* Cu5Ge6 (space group Immm), (101) surface: ML-RPBE energy of adsorption of OH (GGA-RPBE) 0.15 eV
* YNiSn3(116) (space group I4/mmm, #139): ML-r2SCAN carbon adsorption energy calculated with the r²SCAN functional 3.02 eV
* Ca6Ag2Ge8Pd3Au9(001) (space group Imm2, #44): ML-r2SCAN fluorine adsorption energy calculated with the r²SCAN functional -1.69 eV
* YRe2SiC (space group P-6m2), (11-22) surface: ML-r2SCAN oxygen adsorption energy calculated with the r²SCAN functional -2.12 eV